Formula & Space group & System & Theory & Remark & Result \\
\hline
Li2GaInTe4 & I-4 & In and Ga on each other's sites, charge: 0 & ML-r²SCAN+rVV10 & - & energy required to interchange two atoms on nearby lattice sites 0.03 eV \\
K2Li2NpSe4 & C2/m & Np on Li's site, in the growth that favours it most & ML-r²SCAN+rVV10 with HSE06 band edges & further charges may be stable & formation energy with the Fermi level at midgap 0.91 eV \\
Al0.9375Ga0.0625As/Al0.3125Ga0.6875As on ZnS(110) & - & - & ML-HSE06 + SOC & this method failed a lab check & conduction-band edge of Al0.3125Ga0.6875As above that of Al0.9375Ga0.0625As 0.35 eV \\
melt-quenched amorphous aluminum zinc boron oxynitride (Al0.53Zn0.3B0.17O1.194N0.104) & - & - & ML-r2SCAN meta-GGA & a learned potential made the glass & static relative permittivity εr 8.8 \\
copper(II) selenide (0001) surface & P63/mmc & - & ML-r2SCAN meta-GGA & - & specific surface energy 0.30 J/m2 \\
Au(001)/lithium metasilicate-structured Li2SiO3(100) interface & - & - & ML-r²SCAN+rVV10 with HSE06 band edges & - & Schottky barrier to the conduction band 4.26 eV \\
potassium metagermanate & P21/c & - & ML-r2SCAN meta-GGA & - & electron band mass 0.46 m₀ \\
crystalline Hf3RhN4 on amorphous Al2O3 & - & - & ML-r2SCAN meta-GGA & a learned potential made the glass; this method failed a lab check & effective work function of the metal on the dielectric 4.90 eV \\
Ag12Sn2Te7Au2Se & Pnn2 & - & ML-r²SCAN and HSE06 & - & high-frequency dielectric constant 13.1 \\
InAlAs (In content 6.25%)/In0.25Ga0.75As0.9375Sb0.0625, (001) orientation, at the in-plane lattice constant of GaAs & - & - & ML-HSE06 + SOC & this method failed a lab check & valence-band edge of In0.0625Al0.9375As above that of In0.25Ga0.75As0.9375Sb0.0625 -0.72 eV \\
ZrTe3/c-BN(110) Schottky junction & - & - & ML-r2SCAN meta-GGA & - & interfacial energy γ 3.10 J/m2 \\
Sr0.5Ca0.5SnO3/PbSn0.5Ti0.5O3, (001) orientation, at the in-plane lattice constant of BaSn0.25Ti0.75O3 & - & - & an ML model of a dielectric-dependent hybrid + SOC & this method failed a lab check & conduction-band edge of PbSn0.5Ti0.5O3 above that of Sr0.5Ca0.5SnO3 0.17 eV \\